Predictions of a model fitted to DFT for materials that may not exist

Calculations on GaO8RbSi3 (P-1) with ML-r2SCAN meta-GGA yield a formation enthalpy of -2.80 eV/atom.
With ML-r2SCAN+rVV10, we obtain for Bi3Pt2Sr2 (C2/m) a formation enthalpy of -0.68 eV/atom.